Output of a DFT surrogate for possibly hypothetical materials.

We ran ML-r2SCAN+rVV10 on orthorhombic dicalcium germanide (100) on cubic silver chloride (110) (remark: this method failed a lab check) and found that its work of separation per unit area is 2.03 J m⁻². We ran ML-r2SCAN with HSE06 band edges on a H-site vacancy in C14H15NO3 in #4 (remark: further charges may be stable) and found that its trap level E_t − E_v (+1/0) is 0.98 eV. When the (110) surface of ReCo2Ir in Cmcm is calculated with an ML model of the study of adsorption in HSE06+D4 (starting from r2SCAN's structures), the ΔE_O* (HSE06+D4) is -0.47 eV. When osmium in tungsten at 400 K is calculated with ML-r2SCAN, the ΔG_seg at grain boundaries is -1.25 eV.